* a-Fe–Co–Pb (46 at.% Fe, 38 at.% Co and 16 at.% Pb): ML-DFT-r2SCAN (remark: a learned potential made the glass) gravimetric density 9.02 g/cm3
* melt-quenched amorphous Fe–Li–B (40 at.% Fe, 17 at.% Li and 43 at.% B): ML-DFT-r2SCAN (remark: a learned potential made the glass) gravimetric density 5.11 g/cm3
* a-Fe–Ta–Al–P (59 at.% Fe, 13 at.% Ta, 10 at.% Al and 18 at.% P): ML-DFT-r2SCAN (remark: a learned potential made the glass) gravimetric density 8.37 g/cm3
* melt-quenched amorphous tantalum zirconium oxide (Zr/(Ta+Zr) = 0.08): ML-r2SCAN+rVV10 (remark: a learned potential made the glass) gravimetric density 7.38 g/cm3
* melt-quenched amorphous InBaZnOx (In:Ba:Zn = 75:20:5): ML-r2SCAN+rVV10 (remark: a learned potential made the glass) gravimetric density 6.43 g/cm3
* amorphous Co39Fe42P19: ML-DFT-r2SCAN (remark: a learned potential made the glass) gravimetric density 7.62 g/cm3
* a-Fe–Zr–Co–Si (77 at.% Fe, 16 at.% Zr, 3 at.% Co and 4 at.% Si): ML-DFT-r2SCAN (remark: a learned potential made the glass) gravimetric density 7.39 g/cm3
* melt-quenched amorphous Al-Zr-Hf-O-N (cation ratio Al:Zr:Hf = 63:22:15, N/(N+O) = 0.28): ML-r2SCAN+rVV10 (remark: a learned potential made the glass) gravimetric density 4.97 g/cm3
* melt-quenched amorphous Sn–Sb (51 at.% Sn and 49 at.% Sb): ML-r2SCAN+rVV10 (remark: a learned potential made the glass) gravimetric density 6.09 g/cm3
* amorphous B75Mg13Si6P6 oxide: ML-r2SCAN+rVV10 (remark: a learned potential made the glass) gravimetric density 2.08 g/cm3
* melt-quenched amorphous Ga–Sb–P–Te (11 at.% Ga, 11 at.% Sb, 40 at.% P and 38 at.% Te): ML-r2SCAN+rVV10 (remark: a learned potential made the glass) gravimetric density 4.81 g/cm3
* melt-quenched amorphous silicon tellurium oxide (Si₀.₈₉Te₀.₁₁O₂): ML-r2SCAN+rVV10 (remark: a learned potential made the glass) gravimetric density 2.62 g/cm3
* amorphous Zn31Ti26In25Cu18 oxide: ML-r2SCAN+rVV10 (remark: a learned potential made the glass) gravimetric density 5.56 g/cm3
* melt-quenched amorphous Ge–Te–Se (49 at.% Ge, 45 at.% Te and 6 at.% Se): ML-r2SCAN+rVV10 (remark: a learned potential made the glass) gravimetric density 5.45 g/cm3
* melt-quenched amorphous Al–Ga–Se (44 at.% Al, 18 at.% Ga and 38 at.% Se): ML-r2SCAN+rVV10 (remark: a learned potential made the glass) gravimetric density 3.89 g/cm3
* amorphous Zr77La18Ta5 oxide: ML-r2SCAN+rVV10 (remark: a learned potential made the glass) gravimetric density 5.82 g/cm3
* amorphous Na49In24Se18Hf9 oxide: ML-r2SCAN+rVV10 (remark: a learned potential made the glass) gravimetric density 4.91 g/cm3
* amorphous Ge18Si25In5Te52: ML-r2SCAN+rVV10 (remark: a learned potential made the glass) gravimetric density 4.78 g/cm3
* melt-quenched amorphous Bi–P–Te–Se (19 at.% Bi, 27 at.% P, 35 at.% Te and 19 at.% Se): ML-r2SCAN+rVV10 (remark: a learned potential made the glass) gravimetric density 5.25 g/cm3
* melt-quenched amorphous silicon zirconium germanium oxide (Zr/(Si+Zr+Ge) = 0.19, Ge/(Si+Zr+Ge) = 0.16): ML-r2SCAN+rVV10 (remark: a learned potential made the glass) gravimetric density 2.94 g/cm3
* amorphous Ge6Se57Ta37: ML-r2SCAN+rVV10 (remark: a learned potential made the glass) gravimetric density 8.37 g/cm3
* amorphous Si60B17Ca15Y8 oxynitride with 39% N: ML-r2SCAN+rVV10 (remark: a learned potential made the glass) gravimetric density 2.87 g/cm3
* amorphous W62Sn24Hf14 oxide: ML-r2SCAN+rVV10 (remark: a learned potential made the glass) gravimetric density 6.05 g/cm3
* amorphous Si56Ta26Zr18: ML-DFT-r2SCAN (remark: a learned potential made the glass) gravimetric density 8.06 g/cm3